| Crystal | Theory | Valence-band edge of the film above that of the substrate [eV] |
|---|---|---|
| palladium diselenide (001)/barium zirconate (100) | ML-r2SCAN+rVV10 with HSE06 band edges | 1.2 |
| P21/c Pb2O3(10-1) on R-3c LaAlO3(11-20) | ML-r2SCAN+rVV10 with HSE06 band edges | 0.5 |
| indium niobate (110)/tantalum oxynitride (100) | ML-r2SCAN+rVV10 with HSE06 band edges | -1.2 |
| R-3m Sr3P2O8(01-12) on P21/m HfS3(001) | ML-r2SCAN+rVV10 with HSE06 band edges | -0.6 |